Surrogate-model predictions

## cubic Cs(100) deposited on cubic DyNiSb(100)
estimated r2SCAN+rVV10 results
remark: this method failed a lab check: work of separation
work of separation: 1 J/m²

## cubic TiRe(100) deposited on orthorhombic AlGaN2(010) [wurtzite (10-10)]
estimated r2SCAN+rVV10 results
remark: this method failed a lab check: work of separation
work of separation: 3.1 J/m²

## orthorhombic PtSi(101) deposited on cubic YPt3(110)
estimated r2SCAN+rVV10 results
work of separation: 4 J/m²

## cubic Rh2P(111) deposited on rhombohedral Sr2NI(0001)
estimated r2SCAN+rVV10 results
remark: this method failed a lab check: work of separation
work of separation: 0.4 J/m²